- glassy Si<sub>0.75</sub>Ca<sub>0.25</sub>O<sub>0.75</sub>N<sub>0.67</sub>: ML-r2SCAN+rVV10 (remark: a learned potential made the glass) elastic modulus (E) 123 GPa
- amorphous W65B12Zn23: ML-r2SCAN meta-GGA (remark: a learned potential made the glass; the modulus is about 15% above a fully relaxed glass's) elastic modulus (E) 201 GPa
- glassy ZrO<sub>2</sub>-La<sub>2</sub>O<sub>3</sub>-ZnO (molar ratio 78.6:15.6:5.8): ML-r2SCAN+rVV10 (remark: a learned potential made the glass) elastic modulus (E) 117 GPa
- glassy Al<sub>2</sub>O<sub>3</sub>-TiO<sub>2</sub>-HfO<sub>2</sub> (molar ratio 30.7:47.1:22.2): ML-r2SCAN+rVV10 (remark: a learned potential made the glass) elastic modulus (E) 145 GPa
- glassy Ge<sub>47</sub>Se<sub>35</sub>Sb<sub>18</sub>: ML-r2SCAN+rVV10 (remark: a learned potential made the glass) elastic modulus (E) 37.4 GPa
- melt-quenched amorphous Mg<sub>66</sub>Cu<sub>22</sub>Al<sub>12</sub> (ρ = 1.877 g/cm³): ML-r2SCAN+rVV10 (remark: a learned potential made the glass) elastic modulus (E) 51.9 GPa
- amorphous N70B24Zn6 oxide: ML-r2SCAN+rVV10 (remark: a learned potential made the glass) elastic modulus (E) 38.8 GPa
- glassy Te<sub>68</sub>Ge<sub>28</sub>Ag<sub>4</sub>: ML-r2SCAN+rVV10 (remark: a learned potential made the glass) elastic modulus (E) 23.8 GPa
- glassy Se<sub>39</sub>Te<sub>24</sub>Sb<sub>21</sub>As<sub>16</sub>: ML-r2SCAN+rVV10 (remark: a learned potential made the glass) elastic modulus (E) 18.4 GPa
- melt-quenched amorphous Fe<sub>69</sub>P<sub>15</sub>Si<sub>9</sub>B<sub>7</sub>: ML-r2SCAN meta-GGA (remark: a learned potential made the glass; the modulus is about 15% above a fully relaxed glass's) elastic modulus (E) 158 GPa
- glassy Ta<sub>2</sub>O<sub>5</sub>-doped SiO<sub>2</sub> (5.8 mol% Ta<sub>2</sub>O<sub>5</sub>): ML-r2SCAN+rVV10 (remark: a learned potential made the glass) elastic modulus (E) 67 GPa
- glassy Si<sub>0.65</sub>B<sub>0.18</sub>Al<sub>0.17</sub>O<sub>1.07</sub>N<sub>0.5</sub>: ML-r2SCAN+rVV10 (remark: a learned potential made the glass) elastic modulus (E) 114 GPa
- melt-quenched amorphous Mo<sub>64</sub>Zr<sub>29</sub>Hf<sub>7</sub>: ML-r2SCAN meta-GGA (remark: a learned potential made the glass; the modulus is about 15% above a fully relaxed glass's) elastic modulus (E) 107 GPa
- glassy Se<sub>82</sub>Au<sub>15</sub>Si<sub>3</sub>: ML-r2SCAN+rVV10 (remark: a learned potential made the glass) elastic modulus (E) 16.9 GPa
- glassy Al<sub>2</sub>O<sub>3</sub>-B<sub>2</sub>O<sub>3</sub>-SiO<sub>2</sub> (molar ratio 35.4:22:42.5): ML-r2SCAN+rVV10 (remark: a learned potential made the glass) elastic modulus (E) 77 GPa
- glassy In<sub>2</sub>O<sub>3</sub>-MgO-SiO<sub>2</sub>-Nb<sub>2</sub>O<sub>5</sub> (molar ratio 45.2:35.6:16.3:3): ML-r2SCAN+rVV10 (remark: a learned potential made the glass) elastic modulus (E) 107 GPa
- glassy In<sub>2</sub>O<sub>3</sub>-Ga<sub>2</sub>O<sub>3</sub>-P<sub>2</sub>O<sub>5</sub> (molar ratio 68:24:8): ML-r2SCAN+rVV10 (remark: a learned potential made the glass) elastic modulus (E) 103 GPa
- glassy Nb<sub>2</sub>O<sub>5</sub>-HfO<sub>2</sub> (molar ratio 55:45): ML-r2SCAN+rVV10 (remark: a learned potential made the glass) elastic modulus (E) 83 GPa
- glassy Ta<sub>69</sub>S<sub>28</sub>Ag<sub>3</sub>: ML-r2SCAN+rVV10 (remark: a learned potential made the glass) elastic modulus (E) 139 GPa
- glassy C<sub>84</sub>Ta<sub>12</sub>W<sub>4</sub> (ρ = 2.921 g/cm³): ML-r2SCAN+rVV10 (remark: a learned potential made the glass) elastic modulus (E) 510 GPa
- glassy B<sub>2</sub>O<sub>3</sub>-WO<sub>3</sub> (molar ratio 56.2:43.8): ML-r2SCAN+rVV10 (remark: a learned potential made the glass) elastic modulus (E) 33.2 GPa
- glassy Sn<sub>55</sub>S<sub>45</sub>: ML-r2SCAN+rVV10 (remark: a learned potential made the glass) elastic modulus (E) 32.3 GPa
- glassy P<sub>81</sub>B<sub>10</sub>C<sub>9</sub>: ML-r2SCAN meta-GGA (remark: a learned potential made the glass; the modulus is about 15% above a fully relaxed glass's) elastic modulus (E) 63 GPa
- glassy S<sub>69</sub>Sb<sub>31</sub>: ML-r2SCAN+rVV10 (remark: a learned potential made the glass) elastic modulus (E) 18.9 GPa
- glassy Se<sub>49</sub>S<sub>21</sub>Ta<sub>20</sub>Si<sub>10</sub>: ML-r2SCAN+rVV10 (remark: a learned potential made the glass) elastic modulus (E) 26.0 GPa
- amorphous Al31Ni30La23P16 oxide: ML-r2SCAN+rVV10 (remark: a learned potential made the glass) elastic modulus (E) 87 GPa
- glassy TiO<sub>2</sub>-TeO<sub>2</sub>-ZrO<sub>2</sub> (16 mol% TeO<sub>2</sub> and 14 mol% ZrO<sub>2</sub>, balance TiO<sub>2</sub>): ML-r2SCAN+rVV10 (remark: a learned potential made the glass) elastic modulus (E) 103 GPa
- melt-quenched amorphous Zr<sub>67</sub>P<sub>25</sub>Ta<sub>8</sub>: ML-r2SCAN meta-GGA (remark: a learned potential made the glass; the modulus is about 15% above a fully relaxed glass's) elastic modulus (E) 122 GPa
- glassy Al<sub>2</sub>O<sub>3</sub>-B<sub>2</sub>O<sub>3</sub>-SiO<sub>2</sub>-ZrO<sub>2</sub> (molar ratio 42.1:16.7:27:14.3): ML-r2SCAN+rVV10 (remark: a learned potential made the glass) elastic modulus (E) 104 GPa
- glassy Nb<sub>2</sub>O<sub>5</sub>-SiO<sub>2</sub>-ZrO<sub>2</sub>-Sc<sub>2</sub>O<sub>3</sub> (molar ratio 47.3:27.5:19.8:5.3): ML-r2SCAN+rVV10 (remark: a learned potential made the glass) elastic modulus (E) 75 GPa
- glassy Si<sub>0.02</sub>C<sub>0.9</sub>H<sub>0.08</sub> (ρ = 2.959 g/cm³): ML-r2SCAN+rVV10 (remark: a learned potential made the glass) elastic modulus (E) 604 GPa
- glassy SiO<sub>2</sub>-La<sub>2</sub>O<sub>3</sub>-MgO (molar ratio 62.9:12.4:24.7): ML-r2SCAN+rVV10 (remark: a learned potential made the glass) elastic modulus (E) 81 GPa